# ML estimates for materials that may not exist (not simulated directly)

amorphous Si83H11C6 at 1.978 g/cm³ by ML-r2SCAN+rVV10 (remark: a learned potential made the glass) -> modulus of elasticity 87 GPa
a-HfSiO₄ covered by Pt₃Cr, with 7 interfacial O atoms per nm² by ML-r²SCAN (remark: a learned potential made the glass; this method failed a lab check) -> effective work function 6.19 eV
K8Zn11GeS16 (space group C2), Ho on K's site by ML-HSE (remark: further charges may be stable; 4f levels left out) -> (+/0) charge transition level above the VBM 2.26 eV
cubic MnTi₇N₈ (space group #225), neutral vacancy on the Ti sublattice, Ti-rich by ML-r²SCAN -> formation energy E_f 2.92 eV